A machine-learned model estimated all of the following values to approximate the stated functional; they are not calculations or measurements. Some random noise has been added.

Going by ML-predicted r2SCAN, the best-site segregation energy (interface minus semiconductor interior) for one Ti atom in an interstitial position at the interface of Ge(111) with an overlayer of Sn (remark: an idealized interface) should be -2.6 eV.
If you need the relaxed work of separation for the CuZn(110)/HfO2(111) (baddeleyite structure) stack with 10.3 atoms/nm² of H between the layers (remark: this method failed a lab check: a work of adhesion's change between two substrates), ML-predicted r2SCAN+rVV10 gives about 1.0 J/m².
The ML-predicted HSE06 prediction for the neutral-interstitial binding energy of a vacant site bordered by two Se in substitutional positions in silicon with the Cl interstitial attached is about 4.0 eV.
For the best-site segregation energy (interface minus semiconductor interior) for one Co atom in an interstitial position at the interface of SiGe(110) with an overlayer of Sb (remark: an idealized interface), the ML-predicted r2SCAN value is about -0.9 eV.
Method: ML-predicted r2SCAN; property: segregation energy (negative when the best interface site is more stable than a site inside the semiconductor); structure: the Ag/Ge(110) heterointerface hosting substitutional Al on the Ge site (remark: an idealized interface); value: -0.1 eV.
At the ML-predicted HSE06 level, the pair stabilization energy (energy saved by combining two neutral defects into a neutral complex) for the nearest-neighbour pair of an empty S lattice site and Al on the Mo sublattice in bulk 2H-MoS2 is 1.78 eV.
If ML-predicted r2SCAN is used for one Al atom in an interstitial position at the Sr/Si(111) interface (remark: an idealized interface), the resulting segregation energy (minimum dopant energy over interface sites minus its energy within the semiconductor) is -3.0 eV.
With ML-predicted HSE06, the pairing energy (isolated neutral defects minus neutral pair, positive if bound) for the first-neighbour pair formed by an extra Ag atom between lattice sites and the Sc_i defect in α-Al2O3 is about 0.6 eV.
If ML-predicted HSE06 is used for Si (Fd-3m) containing interstitial Al attached to the vacancy-centred As2V cluster, the resulting interstitial trapping energy (energy before capture minus energy after, neutral charge states throughout) is about 5.5 eV.
